ML-r2SCAN+rVV10 shifted to the HSE06 gap predicts that CuH3BH3 (Cmc21) has a νd of 19.1. ML-r2SCAN+rVV10 shifted to the HSE06 gap gives C9H8B2S (P4_3) a νd of 14.6. ML-r2SCAN shifted to the HSE06 gap predicts that BaIn2OS3Si (P1) has a νd of 7.8. ML-r2SCAN shifted to the HSE06 gap gives Cs3H5Pt (P4/mbm) a νd of 18.0. ML-r2SCAN shifted to the HSE06 gap predicts that NpO4Rb (P2_1) has a νd of 15.7. ML-r2SCAN+rVV10 shifted to the HSE06 gap gives H10O4Si14 (P2/c) a νd of 10.1. ML-r2SCAN+U shifted to the HSE06 gap gives LuNpO6Ra2 (Fm-3m) a νd of 34.8. ML-r2SCAN shifted to the HSE06 gap predicts that BaCdV2O7 (Pnma) has a νd of 26.2. ML-r2SCAN shifted to the HSE06 gap predicts that BeCu3O24P8 (Imm2) has a νd of 52.8. ML-r2SCAN+U shifted to the HSE06 gap predicts that InMoO4Zn (Imma) has a νd of 18.1. ML-r2SCAN+U shifted to the HSE06 gap predicts that CoMo2O8Tl (Pnma) has a νd of 18.7. ML-r2SCAN shifted to the HSE06 gap predicts that AgF8Na2Pb (Cmmm) has a νd of 18.4. ML-r2SCAN+rVV10 shifted to the HSE06 gap gives C30H24Mo4Zr6Ni2O14 (P-1) a νd of 10.9. ML-r2SCAN+U shifted to the HSE06 gap gives CeMgMnO4 (Imma) a νd of 8.9. ML-r2SCAN shifted to the HSE06 gap predicts that Li3AsO4 (P-421c) has a νd of 62.1. ML-r2SCAN shifted to the HSE06 gap predicts that CrFO4Tl (C2/m) has a νd of 13.4.